Values estimated by a neural network for known or invented materials.

ML-r²SCAN gives AuTe4SeS2 [P2/m, no. 10] an interband ε2 (1 eV) of 36.2.

ML-r²SCAN gives AlY<sub>2</sub>Zn<sub>3</sub> [P4/mmm] an interband ε2 (1 eV) of 23.0.

ML-r²SCAN gives U3AlN [Pm-3m] an interband ε2 (1 eV) of 46.2.

ML-r²SCAN gives LaSn<sub>4</sub>Ge<sub>2</sub> [Cmmm] an interband ε2 (1 eV) of 65.

ML-r²SCAN predicts that Sr<sub>3</sub>Ag<sub>3</sub>AsP<sub>2</sub> [P-62m] has an interband ε2 (1 eV) of 1.85.

ML-r²SCAN gives CaZnSi<sub>2</sub> [P2<sub>1</sub>/m] an interband ε2 (1 eV) of 15.7.

ML-r²SCAN predicts that YZr<sub>2</sub>TaSnC<sub>3</sub> [P6<sub>3</sub>mc] has an interband ε2 (1 eV) of 26.0.

ML-r²SCAN predicts that HfRhAs [Pnma] has an interband ε2 (1 eV) of 23.2.

ML-r²SCAN+rVV10 gives Y5MgTe4 [I4/m] an interband ε2 (1 eV) of 23.9.

ML-r²SCAN predicts that CaZrAg<sub>4</sub>Si<sub>4</sub> [P4/mmm] has an interband ε2 (1 eV) of 26.8.

ML-r²SCAN gives Nb<sub>5</sub>C<sub>4</sub>O [P-43m] an interband ε2 (1 eV) of 43.9.

ML-r²SCAN predicts that Zr<sub>2</sub>SiSn<sub>2</sub>Ir<sub>2</sub> [Pnma] has an interband ε2 (1 eV) of 25.2.

ML-r²SCAN gives Ti<sub>3</sub>C<sub>2</sub>Te [P6<sub>3</sub>/mmc] an interband ε2 (1 eV) of 37.3.

ML-r²SCAN predicts that Nd3ScBi5 [P63/mcm] has an interband ε2 (1 eV) of 20.1.

ML-r²SCAN predicts that Mg<sub>5</sub>Co<sub>4</sub>Ga [P6<sub>3</sub>/mmc] has an interband ε2 (1 eV) of 35.8.

ML-r²SCAN predicts that Ba<sub>2</sub>PdZn<sub>6</sub>Ga [R-3m] has an interband ε2 (1 eV) of 39.9.

ML-r²SCAN gives LaNb<sub>6</sub>Sn<sub>6</sub> [Immm] an interband ε2 (1 eV) of 38.9.

ML-r²SCAN gives Ti<sub>8</sub>Nb [C2/m] an interband ε2 (1 eV) of 39.9.

ML-r²SCAN gives Ba<sub>2</sub>CuH<sub>6</sub> [I4/mmm] an interband ε2 (1 eV) of 2.67.

ML-r²SCAN gives HfGaSi<sub>2</sub>Ag<sub>5</sub>SnPt [P1] an interband ε2 (1 eV) of 33.0.

ML-r²SCAN gives LaTaY [Pnma] an interband ε2 (1 eV) of 45.9.

ML-r²SCAN predicts that Y5Fe2Ag [I4/mcm] has an interband ε2 (1 eV) of 37.8.

ML-r²SCAN predicts that Y<sub>5</sub>Sc<sub>5</sub>Ta<sub>2</sub>N<sub>12</sub> [R3m] has an interband ε2 (1 eV) of 9.2.

ML-r²SCAN predicts that Zr<sub>5</sub>In<sub>2</sub>Co<sub>4</sub>SiRh<sub>2</sub> [Pnma] has an interband ε2 (1 eV) of 36.1.